# Learned estimates of DFT results for possibly hypothetical materials (not simulated directly)

Within ML-r²SCAN+rVV10, the ML MoSSe (Se side down)/Fe(110) interface is found to have an unrelaxed work of adhesion of 1.38 J/m². Within ML-RPBE, a (0 1 0) slab of monoclinic Pd2PtSb4 (space group C2/m, monoclinic) is found to have an E_ads(Cl) from RPBE of -0.31 eV. Within ML-DFT-r2SCAN, rhombohedral ScSiN2 (space group R-3m, rhombohedral) is found to have a room-temperature resistivity of 23.2 micro-ohm cm. Within ML-r²SCAN, quasi-harmonic to first order, triclinic Gd3Mg2Al2Ni3Sb3O23 (space group P-1, triclinic) is found to have a r²SCAN orientation-averaged coefficient of linear thermal expansion at room temperature of 6.6 ppm/K. Within ML-r²SCAN+rVV10, amorphous Zn92Ni8 oxynitride with 50% N (remark: a learned potential made the glass) is found to have a mass density ρm of 5.39 g cm⁻³. Within ML-DFT-r2SCAN, monoclinic Cs4BiGe8 (space group Cm, monoclinic) is found to have a predicted E_gap of 1.17 eV. hexagonal CuYO2 (space group P63/mmc, hexagonal) was studied in ML-r²SCAN, quasi-harmonic to first order, where its r²SCAN orientation-averaged coefficient of linear thermal expansion at room temperature equals 2.9 ppm/K. Within ML-DFT-r2SCAN, a (0 1 3) slab of orthorhombic La12SnGe5 (space group Immm, orthorhombic) is found to have a workfunction of 2.87 eV.